FeSb3O6 [P21] by ML-r2SCAN+U -> Debye characteristic temperature 288 K
GaCoRhPt [Pmmm] by ML-r2SCAN -> Debye characteristic temperature 358 K
HfMoC2 [R-3m] by ML-r2SCAN -> Debye characteristic temperature 638 K
SrAg2TiSe3S [P1] by ML-r2SCAN+rVV10 -> Debye characteristic temperature 192 K
Pt2AgSn [F-43m] by ML-r2SCAN -> Debye characteristic temperature 170 K
Y6RuS5 [C2/m] by ML-r2SCAN -> Debye characteristic temperature 377 K
In2GaCu2Ni2F16 [Immm] by ML-r2SCAN+U -> Debye characteristic temperature 369 K
SrPdTiGa [Pmmn] by ML-r2SCAN -> Debye characteristic temperature 240 K
NbBe [Pnma] by ML-r2SCAN -> Debye characteristic temperature 546 K
Hf2Pd5Zn12 [P-6m2] by ML-r2SCAN -> Debye characteristic temperature 262 K
Hf2FeC [Pnma] by ML-r2SCAN -> Debye characteristic temperature 363 K
LaCu2TeN [Cmcm] by ML-r2SCAN -> Debye characteristic temperature 288 K
Sr2CaMoO6 [Fm-3m] by ML-r2SCAN -> Debye characteristic temperature 466 K
Cu3Mo [Fm-3m] by ML-r2SCAN -> Debye characteristic temperature 351 K
CrGa4N5 [I4/mmm] by ML-r2SCAN -> Debye characteristic temperature 697 K
SbO(PO4) [C2/c] by ML-r2SCAN -> Debye characteristic temperature 506 K
SrMg2Zr2O7 [I4/mmm] by ML-r2SCAN -> Debye characteristic temperature 632 K
Be4Re9B12C8 [I4/mmm] by ML-r2SCAN -> Debye characteristic temperature 713 K
Cs2Mn8Sn4Hg3Te12 [P-1] by ML-r2SCAN+rVV10 -> Debye characteristic temperature 138 K
CaHfIr2Al [I-4m2] by ML-r2SCAN -> Debye characteristic temperature 230 K
K2Ga2Cu2Cl3F9 [Amm2] by ML-r2SCAN -> Debye characteristic temperature 286 K
MgNb7AgC7 [P3] by ML-r2SCAN -> Debye characteristic temperature 593 K
Y2MgBiPd4W [P3m1] by ML-r2SCAN -> Debye characteristic temperature 251 K
PrAuSb2 [P4/nmm] by ML-r2SCAN -> Debye characteristic temperature 205 K
Ag6W10O33 [R3] by ML-r2SCAN -> Debye characteristic temperature 277 K
K2ThBr6 [P2_1/c] by ML-r2SCAN+rVV10 -> Debye characteristic temperature 129 K
CdSbO2Cl [P2_1/m] by ML-r2SCAN -> Debye characteristic temperature 248 K
ThOs2Ge2 [I4/mmm] by ML-r2SCAN -> Debye characteristic temperature 311 K
Mg2AlO2(GaO3) [Pbam] by ML-r2SCAN -> Debye characteristic temperature 778 K
GdTiSbO6 [P-31c] by ML-r2SCAN -> Debye characteristic temperature 491 K
Ba2PaAl4H3N8 [P2_1/m] by ML-r2SCAN -> Debye characteristic temperature 460 K
LaY2Mn3Cr4C5 [Fddd] by ML-r2SCAN -> Debye characteristic temperature 477 K